Every entry in this file is a machine-learned estimate of what the listed functional would return, not a calculated or measured result. Some random noise has been added.

In the case of the CoAl(110)/tungsten carbide-type TaN(10-10) interface after the addition of 9.2e14 N atoms per square centimetre (remark: this method has passed no lab check, and failed one on pairs that react), the work of separation (relaxed separated slabs minus the joined interface, per unit area, with the impurity on its preferred side) from surrogate r2SCAN+rVV10 is 1.6 J/m².
Note that the surrogate r2SCAN work of separation after relaxation for the Os(0001)/NiGe(111) (MnP structure) junction incorporating S at 0.25 monolayer coverage (remark: not checked against measurements) is 0.6 J/m².
Entry for Au(001) on rutile-type IrO2(101) with O impurities at 7.1e14 cm⁻² where the two meet (remark: not checked against measurements): surrogate r2SCAN impurity-modified work of separation = about 0.9 J/m2.
Density functional theory with surrogate r2SCAN puts the relaxed interfacial work of separation for Al(111) bonded to TiSi-ended Mn5Si3-type Ti5Si3(0001) with an amount of F equivalent to 0.57 ML in between (remark: not checked against measurements) at 1.1 J/m².
Note that the surrogate r2SCAN+rVV10 relaxed adhesion energy (work per area to split the interface, minimized over which surface keeps the impurity) for the Rh(001)/Ti2N(111) (anti-rutile structure) boundary decorated with 4.7e14 atoms/cm² of O (remark: this method has passed no lab check, and failed one on pairs that react) is about 2.7 J/m2.
Our surrogate r2SCAN+rVV10 estimate of the relaxed work of separation for Au(001) on TaN-ended Ta2N(10-11) (ε-Fe2N structure) with 9.9 atoms/nm² of Al where the two meet (remark: this method has passed no lab check, and failed one on pairs that react) is 2.8 J/m².
Our surrogate r2SCAN+rVV10 estimate of the work of separation (relaxed separated slabs minus the joined interface, per unit area, with the impurity on its preferred side) for Au(001) on TiSi(110) (FeB structure) with H at 1/3 monolayer coverage trapped beneath the film (remark: this method has passed no lab check, and failed one on pairs that react) is 2.2 J/m2.
The surrogate r2SCAN+rVV10 data give the relaxed interfacial work of separation for In(101) on VSi-ended V3Si(001) (A15 structure) with H at a coverage of 0.83 ML trapped beneath the film (remark: this method has passed no lab check, and failed one on pairs that react) as 1.3 J/m2.
Evaluating the relaxed work of separation for the TiN(001)/Al2O3(0001) (corundum structure) boundary decorated with O at an areal density of 9.2 nm^-2 (remark: this method failed a lab check: a work of adhesion's change between two substrates) with surrogate r2SCAN+rVV10 gives 1.5 J/m².
Next is the Sb(0001)/FeB-type TiSi(210) boundary decorated with H at a dose of 1.1e15 cm^-2 (remark: this method has passed no lab check, and failed one on pairs that react), where surrogate r2SCAN+rVV10 puts the work of separation (relaxed, with the impurity staying on whichever surface gives the lower energy) at 0.59 J/m2.
